Q: What does ML-HSE06 + SOC give for Al0.625Ga0.375As/Al0.75Ga0.25As0.375P0.625 on GaAs(001) (remark: this method failed a lab check)?
A: The electron barrier from the first layer into the second is -0.36 eV.

Task: estimate the ML-r²SCAN+rVV10 result for amorphous La48Hf46Si6 oxide (remark: a learned potential made the glass).
Answer: Young's modulus 102 GPa

Q: What does ML-HSE06 + SOC give for the interface of MgS1−xSex (x = 0.1875) with gallium antimonide, (110) orientation, at the in-plane lattice constant of Ge (remark: this method failed a lab check)?
A: The electron barrier from the first layer into the second is -0.43 eV.

Q: What does ML-r²SCAN+rVV10 with HSE06 band edges give for molybdenum (110) on top of yttrium orthovanadate (110)?
A: The electron barrier is 0.36 eV.

Task: estimate the ML-r²SCAN+rVV10 result for tetragonal In2AgSbS2 (0 0 1) [I-4m2, No. 119] (from the bulk band edges).
Answer: ionization potential 5.17 eV

Task: estimate the ML model of a learned potential result for amorphous Ge11Sb15Se74 (at.%).
Answer: density 4.53 g/cm³

Q: What does ML-r²SCAN+rVV10 give for tetragonal AgK5I4 [I4/mmm, No. 139]?
A: The formation energy is -1.29 eV per atom.

Task: estimate the ML-r2SCAN result for amorphous Bi82K6Te12 (at.%) (remark: a learned potential made the glass).
Answer: static dielectric constant 35.9

Task: estimate the ML-r2SCAN result for a neutral oxygen-site vacancy (V_{O}) in orthorhombic CuHo2B8O16 [Pbam, No. 55] (O-rich).
Answer: formation energy 5.17 eV

Task: estimate the ML-PBEsol + SOC result for Mn3SnO2 [P21/c].
Answer: resistivity at 300 K 76 μΩ cm

Q: What does ML-r²SCAN+rVV10 with HSE06 band edges give for thallium (0001) on top of lanthanum indate (001)?
A: The electron barrier is 1.49 eV.

Task: estimate the ML-r²SCAN with HSE06 band edges result for a Ta2AlC contact on In2AsP (110) (remark: this method failed a lab check).
Answer: electron barrier -0.30 eV

Q: What does ML-r²SCAN+rVV10 with HSE06 band edges give for Fm-3m platinum (110) on an I4/mmm Ca4As2O (101) substrate (remark: this method failed a lab check)?
A: The electron barrier is 0.99 eV.

Q: What does ML-r2SCAN give for cubic AlPtMnTi [F-43m, No. 216]?
A: The static dielectric constant is 48.7.

Q: What does ML-r²SCAN, quasi-harmonic to first order give for orthorhombic RhGa3 [Pnma, No. 62]?
A: The mean linear thermal expansion at 300 K by r2SCAN is 14.5 10⁻⁶/K.

Task: estimate the ML-r²SCAN+U result for BiMnRuO6 [P42nm].
Answer: bulk modulus 162 GPa